1. Na₅H₇S₄O₁₈ (space group P1̄), neutral vacant S site, S-rich limit: ML-DFT (r2SCAN) change in net magnetisation 0.15 μ_B
2. CoMgO₃ (space group P1̄), neutral vacant Co site, Co-rich limit: ML-DFT (r2SCAN) change in net magnetisation 1.29 μ_B
3. Zr₂C (space group P3̄m1), neutral vacant C site, C-rich limit: ML-DFT (r2SCAN) change in net magnetisation 0.00 μ_B
4. Zn₂Mg (space group Fd3̄m), neutral vacant Mg site, Mg-rich limit: ML-DFT (r2SCAN) change in net magnetisation 0.00 μ_B
5. Cu₆La₂Sr (space group P6/mmm), neutral vacant Cu site, Cu-rich limit: ML-DFT (r2SCAN) change in net magnetisation -0.01 μ_B
6. ordered Cs₀.₅K₀.₅CdF₃ (space group P4/mmm), neutral vacant Cs site, Cs-rich limit: ML-DFT (r2SCAN) change in net magnetisation 0.98 μ_B
7. Ag (space group P6₃/mmc), neutral single vacancy, Ag-rich limit: ML-DFT (r2SCAN) change in net magnetisation 0.00 μ_B
8. VAu2 (space group P6/mmm), neutral V vacancy, V-rich: ML-DFT (r2SCAN) change in net magnetisation 2.79 μ_B
9. WGd₆O₁₂ (space group R3̄), neutral vacant O site, O-rich limit: ML-DFT (r2SCAN) change in net magnetisation 0.03 μ_B
10. Ni20InB14 (space group Fm-3m), neutral Ni vacancy, Ni-rich: ML-DFT (r2SCAN) change in net magnetisation -0.01 μ_B
11. CuY₂O₄ (space group Cmce), neutral vacant O site, O-rich limit: ML-DFT (r2SCAN) change in net magnetisation 0.01 μ_B
12. Ag₂Mo₃N (space group P4₁32), neutral vacant Ag site, Ag-rich limit: ML-DFT (r2SCAN) change in net magnetisation 0.00 μ_B
13. Ta₂SrO₄ (space group Fd3̄m), neutral vacant Sr site, Sr-rich limit: ML-r2SCAN+U change in net magnetisation 0.01 μ_B
14. AlInScY (space group P1̄), neutral vacant Al site, Al-rich limit: ML-DFT (r2SCAN) change in net magnetisation 0.00 μ_B
15. ordered Ga₀.₂₅Al₀.₇₅As (space group P2₁), neutral vacant Ga site, Ga-rich limit: ML-DFT (r2SCAN) change in net magnetisation 2.56 μ_B
16. HTa3O8 (space group P21/c), neutral O vacancy, O-rich: ML-DFT (r2SCAN) change in net magnetisation 0.01 μ_B
17. Rh2MnSb (space group Fm-3m), neutral Sb vacancy, Sb-rich: ML-DFT (r2SCAN) change in net magnetisation -3.15 μ_B
18. SrPbPdO3 (space group C2/m), neutral Sr vacancy, Sr-rich: ML-DFT (r2SCAN) change in net magnetisation 0.24 μ_B
19. CoNi5Al6 (space group Cmmm), neutral Al vacancy, Al-rich: ML-DFT (r2SCAN) change in net magnetisation 0.01 μ_B
20. SnPbTe₂ (space group R3̄m), neutral vacant Pb site, Pb-rich limit: ML-r2SCAN+rVV10 change in net magnetisation 0.01 μ_B
21. YCrGeO5 (space group Pbam), neutral O vacancy, O-rich: ML-DFT (r2SCAN) change in net magnetisation 0.01 μ_B
22. NiTa2O6 (space group P42/mnm), neutral Ni vacancy, Ni-rich: ML-r2SCAN+U change in net magnetisation 0.02 μ_B
23. Sn₇Rh₃ (space group Im3̄m), neutral vacant Rh site, Rh-rich limit: ML-DFT (r2SCAN) change in net magnetisation 0.00 μ_B
24. ScAg2Sn (space group Fm-3m), neutral Sn vacancy, Sn-rich: ML-DFT (r2SCAN) change in net magnetisation 0.00 μ_B